* HoSbSe$_3$(0001) surface (R-3m): ML-r2SCAN+rVV10 (remark: 4f levels left out) ionization energy 5.97 eV
* TlCu$_2$I$_3$(010) surface (Cmcm): ML-r2SCAN+rVV10 ionization energy 5.12 eV
* LiSrGdS$_3$(113) surface (C2/m): ML-r²SCAN ionization energy 5.09 eV
* BaMg2AlN3 (Pnnm), (100) surface: ML-r²SCAN ionization energy 2.26 eV
* Ag2ScAlHf2Se8 (P2221), (001) surface: ML-r²SCAN ionization energy 5.94 eV
* LiInC(110) surface (F-43m): ML-r²SCAN ionization energy 3.68 eV
* aluminum nitride(110) surface (F-43m): ML-r²SCAN ionization energy 5.87 eV
* ordered CsSe$_{1.5}$S$_{0.5}$(100) surface (P2$_1$/c): ML-r2SCAN+rVV10 ionization energy 4.24 eV